Neural-network predictions for materials that may not exist (not simulated directly):

compound & space group & method & estimated offset of the absorption onset above the band gap [eV] \\
\hline
Ba1 Co1 Na2 O5 & I4/mcm & ML-r2SCAN+U shifted to the HSE06 gap & 0.089 \\
Lu2 S2 Se1 & C2/c & ML-r2SCAN+rVV10 shifted to the HSE06 gap & 0.580 \\
Hf2 O24 Sc3 V8 & P2$_1$/c & ML-r2SCAN+U shifted to the HSE06 gap & 0.104 \\
C$_4$H$_7$ClN$_2$Ag$_2$O$_4$S & Imma & ML-r2SCAN+rVV10 shifted to the HSE06 gap & 0.131 \\
La2 Te3 & Fddd & ML-r2SCAN shifted to the HSE06 gap + spin-orbit coupling & 0.487 \\
Cs2CaHgPdCl8 & P-1 & ML-r2SCAN+rVV10 shifted to the HSE06 gap & 0.186 \\
As3 Ni12 O26 & P1 & ML-r2SCAN+U shifted to the HSE06 gap & 0.107 \\
Ga1 In1 O12 Sb2 Sn2 & R$\bar{3}$ & ML-r2SCAN+U shifted to the HSE06 gap & 0.470 \\
Ag1 S2 Sb1 & R$\bar{3}$ & ML-r2SCAN shifted to the HSE06 gap & 0.144 \\
Ba1 O6 Te1 V1 & P$\bar{3}$1c & ML-r2SCAN+rVV10 shifted to the HSE06 gap & 0.089 \\
F2 Nb1 O4 Se2 Tl3 & Pnma & ML-r2SCAN shifted to the HSE06 gap & 0.257 \\
Cs1 Ga3 Na2 Sb2 & R$\bar{3}$m & ML-r2SCAN+rVV10 shifted to the HSE06 gap & 0.239 \\